Predictions of a model fitted to DFT for possibly hypothetical materials:

Calculations on monoclinic MgC2O4 (P21/c, #14) with ML-r²SCAN yield an isotropic average of the lattice thermal conductivity tensor at 300 K without isotopic disorder (phonon Boltzmann equation, r2SCAN meta-GGA) of 7.2 W/mK.
Calculations on Y6PtO12 (R-3) (at 300 K) with ML-r²SCAN yield a phonon thermal conductivity of the isotopically pure crystal of 4.1 W/mK.
With ML-r²SCAN, we obtain for orthorhombic AlPrO3 (Pnma, #62) an isotropic average of the lattice thermal conductivity tensor at 300 K without isotopic disorder (phonon Boltzmann equation, r2SCAN meta-GGA) of 9.1 W/mK.
Calculations on triclinic NH4PbCl3 (P-1, #2) with ML-r2SCAN+rVV10 yield an isotropic average of the lattice thermal conductivity tensor at 300 K without isotopic disorder (phonon Boltzmann equation, r2SCAN meta-GGA) of 0.98 W/mK.
Calculations on monoclinic Sc2Mg2Se5 (C2/m, #12) with ML-r2SCAN+rVV10 yield an isotropic average of the lattice thermal conductivity tensor at 300 K without isotopic disorder (phonon Boltzmann equation, r2SCAN meta-GGA) of 3.4 W/mK.
With ML-r2SCAN+rVV10, we obtain for Mg4BeSe5 (I-4) (temperature: 300) an isotropic average of the lattice thermal conductivity tensor at 300 K without isotopic disorder (phonon Boltzmann equation, r2SCAN meta-GGA) of 17.7 W/mK.
Calculations on monoclinic Ga2HgSe3 (C2/m, #12) (at 300 kelvin) with ML-r2SCAN+rVV10 yield a phonon thermal conductivity of the isotopically pure crystal of 1.95 W/mK.
With ML-r2SCAN+rVV10, we obtain for K6RbCeTe2Se9 (R-3m) an isotropic average of the lattice thermal conductivity tensor at 300 K without isotopic disorder (phonon Boltzmann equation, r2SCAN meta-GGA) of 0.66 W/mK.
Calculations on orthorhombic InSr3As3 (Cmce, #64) (at 300 kelvin) with ML-r2SCAN+rVV10 yield a phonon thermal conductivity of the isotopically pure crystal of 1.47 W/mK.
With ML-r²SCAN, we obtain for rhombohedral Ta4Ti2Ba7O21 (R-3m, #166) (at 300 kelvin) a phonon thermal conductivity of the isotopically pure crystal of 3.4 W/mK.
With ML-r2SCAN+rVV10, we obtain for monoclinic Al15Be7Ge16As29 (C2, #5) an isotropic average of the lattice thermal conductivity tensor at 300 K without isotopic disorder (phonon Boltzmann equation, r2SCAN meta-GGA) of 29.5 W/mK.
Calculations on orthorhombic AlYAc2Sr8Ba2Te16 (Pcca, #54) (temperature: 300) with ML-r2SCAN+rVV10 yield an isotropic average of the lattice thermal conductivity tensor at 300 K without isotopic disorder (phonon Boltzmann equation, r2SCAN meta-GGA) of 1.15 W/mK.
With ML-r²SCAN, we obtain for triclinic FeIn2Ta3Mg3N10 (P1, #1) (at 300 kelvin) a phonon thermal conductivity of the isotopically pure crystal of 17.5 W/mK.
Calculations on tetragonal ZnFeSe2 (P-4m2, #115) (temperature: 300) with ML-r²SCAN yield an isotropic average of the lattice thermal conductivity tensor at 300 K without isotopic disorder (phonon Boltzmann equation, r2SCAN meta-GGA) of 15.4 W/mK.
With ML-r²SCAN, we obtain for triclinic FeMg3O4 (P-1, #2) (at 300 kelvin) a phonon thermal conductivity of the isotopically pure crystal of 15.3 W/mK.
With ML-r²SCAN, we obtain for orthorhombic Pb3CaSe4 (Cmmm, #65) (at 300 kelvin) a phonon thermal conductivity of the isotopically pure crystal of 1.52 W/mK.